| Formula | Space group | Case | Theory | Remark | Result |
|---|---|---|---|---|---|
| amorphous Ge96Al4 oxynitride with 13% N | - | - | an ML model of a learned potential | - | density 3.43 g/cm³ |
| amorphous As24Sb27Te49 | - | - | ML-r2SCAN with HSE06's shift | a learned potential made the glass; this method failed a lab check | estimated Tauc gap 0.61 eV |
| (110) monoclinic YMgScSiO6 surface | P21/c, no. 14 | - | ML-DFT-r2SCAN | - | surface energy 1.31 J/m² |
| Fm-3m NdTe (100) on a F-43m CdSe (110) substrate, coincidence cell 3 | - | - | ML-r2SCAN+rVV10 with HSE06 band edges | this method failed a lab check; 4f levels left out | electron barrier -0.33 eV |
| rhombohedral MgAs2F12 | R-3, no. 148 | Mg hopping between interstitial positions, ion charge: 2, path: the easiest | ML-HSE06 on a learned potential's paths | - | migration barrier 1.61 eV |
| orthorhombic GeSn3C4 | Pmn21, no. 31 | - | ML-G0W0 with spin-orbit coupling | - | estimated band gap 1.52 eV |
| NdGa | Pm-3m | (221) surface | ML-DFT-r2SCAN | - | surface energy 1.06 J/m² |
| orthorhombic Ag6MgO4 | Cmc21, no. 36 | - | ML-r2SCAN, quasi-harmonic to first order | - | mean linear thermal expansion at 300 K by r2SCAN 9.4 10⁻⁶/K |